Estimated by a model fitted to DFT

With ML-DFT-HSE06, we obtain for Pt migration by the interstitial mechanism in GeO2 in P42/mnm (rutile, charge 0) a migration barrier of 0.81 eV.
With estimated DFT-HSE06, we obtain for Mg migration by the interstitial mechanism in Ge in Fd-3m (diamond-cubic, charge 0) a migration barrier of 1.12 eV.
With ML-DFT-r2SCAN, we obtain for bromine interstitial migration in Si (q = +3) a migration barrier of 1.89 eV.
Calculations on manganese interstitial migration in monoclinic ZrO₂ in #14 (q = +1) with estimated DFT-r2SCAN yield a migration barrier of 2.87 eV.
Calculations on diffusion of tellurium-site fluorine via tellurium vacancies in ZnTe (q = +3) with ML-predicted DFT-r2SCAN yield a migration barrier of 1.36 eV.
With ML-predicted DFT-r2SCAN, we obtain for diffusion of scandium-site niobium via scandium vacancies in bixbyite Sc₂O₃ in #206 (q = -1) a migration barrier of 3.31 eV.
With ML-DFT-r2SCAN, we obtain for Br migration by the interstitial mechanism in YF3 in Pnma (orthorhombic, charge -1) a migration barrier of 0.84 eV.
Calculations on bismuth interstitial migration in zinc-blende BN in #216 (q = +1) with ML-estimated DFT-r2SCAN yield a migration barrier of 2.8 eV.
With ML-estimated DFT-HSE06, we obtain for selenium interstitial migration in GaP (q = 0) a migration barrier of 1.02 eV.
Calculations on manganese interstitial migration in diamond-cubic C in #227 (q = +2) with ML-predicted DFT-r2SCAN yield a migration barrier of 1.98 eV.
Calculations on antimony interstitial migration in β-Ga₂O₃ in #12 (q = -1) with ML-predicted DFT-r2SCAN yield a migration barrier of 0.44 eV.
With surrogate DFT-r2SCAN, we obtain for chromium interstitial migration in MgO (q = +2) a migration barrier of 0.94 eV.